Within ML-r2SCAN+rVV10, dilute-limit Sn incorporation in arsenic (As) [No. 166] is found to have a dissolution energy from the elemental solute of 0.26 eV.
amorphous Sb36Zr29Se18P17 was studied in ML-r2SCAN with HSE06's shift (remark: a learned potential made the glass; this method failed a lab check), where its estimated E_Tauc equals 1.32 eV.
the junction between PbSnO₃ and CaSnO₃ on SrTiO₃(001) was studied in an ML model of a dielectric-dependent hybrid + spin-orbit coupling (remark: this method failed a lab check), where its valence band discontinuity ΔEv (positive if higher in PbSnO₃) equals 1.32 eV.
Within ML-r2SCAN with HSE06 band edges, La_Sr in Sr₂ZnO₃ [No. 164] (in the growth limit that most favours this defect) (remark: further charges may be stable) is found to have a ΔHf (EF = E_VBM + Eg/2) of -0.72 eV.
a-LaTbO₃ in contact with GaN was studied in ML-r2SCAN with hybrid band edges (remark: a learned potential made the glass; this method failed a lab check; 4f levels left out), where its ΔEc (LaTbO₃ relative to GaN) equals 1.53 eV.
Within ML-r2SCAN+rVV10, K₅Na₅Ag₂Br₁₂ [No. 12] is found to have an estimated band gap of 3.39 eV.
Within ML-G0W0 with spin-orbit coupling, BaCaGdTaO6 [F-43m] is found to have an estimated band gap of 5.38 eV.
Within ML-GW (G0W0@r2SCAN), MgZnSe₂ [No. 8] is found to have an estimated band gap of 3.58 eV.
Within ML-r2SCAN, La₃₆NbW₅O₇₂ [No. 2] is found to have a formation energy per atom of -3.52 eV atom⁻¹.
the AuAl₂(111)/1L-ZrS₂ contact was studied in ML-r2SCAN+rVV10, where its rigid work of separation equals 1.03 J m-2.
Within ML-r2SCAN+rVV10 with HSE06 band edges, an In₄Sn₃O₁₂(001)/cubic CdSe(110) junction is found to have a valence band discontinuity ΔEv (positive if higher in In₄Sn₃O₁₂) of -1.90 eV.
Neutral Vac_B in Pa₃V₃GeB₃ [No. 12] (B-rich regime) was studied in ML-r2SCAN, where its ΔEf equals 2.63 eV.
Within ML-r2SCAN+rVV10 with HSE06 band edges, the PtIn₂(110)/Ca₃PN(100) interface, lattice match 3 (remark: this method failed a lab check) is found to have an n-type Schottky barrier of 1.34 eV.
Within an ML model of a learned potential, amorphous Sb30Te70 is found to have a dens. of 6.09 g/cc.
a crystalline Ca₃TiN₄/a-HfO₂ gate stack, with 7 interfacial O atoms per nm² was studied in ML-r2SCAN (remark: a learned potential made the glass), where its unrelaxed work of adhesion equals 3.28 J m-2.
Y₂CoSe (010) [No. 63] was studied in ML-r2SCAN+rVV10, where its work function Φ equals 3.34 eV.